Neural-network predictions for known or invented materials

When Li migration by the interstitial mechanism in LiBaSb (P63/mmc) (charge: 3, path: the easiest) is calculated with ML-r2SCAN on a learned potential's paths, the migration energy barrier is 0.5 eV.
When Au5Sn/3C-SiC (001) is calculated with ML-r²SCAN, the energy per unit interface area is 0.9 J/m2.
We ran ML-r2SCAN+rVV10 on amorphous AlZrOxNy (Al:Zr = 77:23, O:N = 54:46) (remark: a learned potential made the glass) and found that its Young modulus is 174 GPa.
When PtCaGeSi2 (P-6) is calculated with ML-r²SCAN, the elastic shear modulus is 44 GPa.
When PtCs2O2 (Immm) is calculated with ML-r²SCAN, the effective mass (holes) is 2.0 m_0.
We ran ML-r2SCAN with HSE06 band edges on Ni5Ga3/Si (111), with P segregated at the interface (remark: this method failed a lab check) and found that its Schottky barrier to the conduction band is 0.4 eV.
We ran ML-HSE06 on W3TlCl9 (P3_1) and found that its optical dielectric constant is 3.9.
When an As2O5(010) slab (Fdd2) (from the bulk band edges) is calculated with ML-HSE06, the ionization potential is 11.2 eV.
We ran ML-r²SCAN on PdZrMg2 (F-43m) and found that its K0 is 94 GPa.
We ran ML-r²SCAN on a Rh2MnTa3(20-21) slab (P6/mmm) and found that its r²SCAN ΔE_ads(H) is -1.0 eV.
We ran ML-r2SCAN+rVV10 on the ZrSiS/1L h-BN junction and found that its unrelaxed W_sep is 0.3 J/m2.
We ran ML-r2SCAN+rVV10 on PbInNa5Cl12 (P2_1/c) and found that its effective mass (holes) is 8 m_0.
When the TaO2 (110)/Sr2Si (001) interface is calculated with ML-r2SCAN+rVV10 (remark: this method failed a lab check), the work per unit area to separate the interface into two free surfaces is 1.6 J/m2.
When Sc and Pt on each other's sites in SrSc2Pt9 (R-3m) (charge: 0) is calculated with ML-r²SCAN, the energy required to interchange two atoms on nearby lattice sites is 1.7 eV.
When amorphous Si0.66Ta0.27Al0.07O2.1 is calculated with ML-HSE06 (remark: a learned potential made the glass), the estimated Eg including tail states is 5.1 eV.
When the (010) surface of YInN2 (Pmc21) is calculated with ML-r²SCAN, the surface energy per unit area is 1.3 J/m2.
We ran ML-r²SCAN on a Rh6Mn5Mg(011) slab (Immm) and found that its work function φ is 4.0 eV.
When one selenium and one tungsten atom with their lattice sites swapped in WSe2 (P6_3/mmc) (charge: 0) is calculated with ML-r2SCAN+rVV10, the energy required to interchange two atoms on nearby lattice sites is 8.6 eV.
When the SrZrO3/Ba0.5Pb0.5Hf0.75Ti0.25O3 heterojunction, (001) orientation, at the in-plane lattice constant of KTa0.25Nb0.75O3 is calculated with an ML model of a dielectric-dependent hybrid + SOC (remark: this method failed a lab check), the conduction band discontinuity ΔEc (positive if higher in the second layer) is -1.1 eV.
We ran ML-r²SCAN on YScSi2Ru4C2 (Cmcm) and found that its Drude plasma frequency is 3.0 eV.
We ran ML-r²SCAN on the (01-12) surface of LiAgAl2O4 (P-3m1) and found that its ionization potential is 5.1 eV.
When Mo3Tl10S2O20 (P-1) is calculated with ML-r2SCAN+U, the optical dielectric constant is 4.3.
When Zr in Au at 800 K is calculated with ML-r²SCAN, the GB segregation free energy is -0.2 eV.
When Cu2MgGeSe4 (Pc) is calculated with ML-HSE06, the estimated band-gap energy is 1.4 eV.
When the GaP1−xSbx (x = 0.75)/InxAl1−xAs (x = 0.875) heterojunction, (001) orientation, at the in-plane lattice constant of InP is calculated with ML-HSE06 + SOC (remark: this method failed a lab check), the valence band discontinuity ΔEv (positive if higher in the first layer) is 0.5 eV.
When NiSc4N3 (Pmn21) is calculated with ML-r²SCAN, the elastic shear modulus is 96 GPa.
We ran ML-r²SCAN on Al2Fe3Nb (C2/m) and found that its Drude plasma frequency is 2.0 eV.
When C6H6CuIN2O (P2_1/c) is calculated with ML-HSE06, the estimated band-gap energy is 2.1 eV.
We ran ML-r2SCAN+rVV10 on a TiAl (101)/WSi2 (101) stack (remark: this method failed a lab check) and found that its reversible work per unit area to separate the interface into two free surfaces is 3.6 J/m2.
We ran ML-r2SCAN+rVV10 on the perovskite CaSnO3 (001)/Cu3TaTe4 (110) interface, fit 2 (remark: this method failed a lab check) and found that its work per unit area to separate the interface into two free surfaces is 0.8 J/m2.
When substitutional lithium on the zinc site (Li_Zn) in AlZnPS (Pmn2_1) is calculated with an ML model of the study of a defect (r2SCAN, against HSE06's band edges, with one trapped carrier's self-interaction removed) (remark: further charges may be stable), the ΔHf of the defect at EF = E_VBM + Eg/2 in its most favorable growth limit is 0.3 eV.
We ran ML-r²SCAN on Ni12CrSb3 (P4/mmm) (remark: without LO-TO splitting) and found that its highest phonon wavenumber at q = 0 (without LO–TO splitting) is 297 cm⁻¹.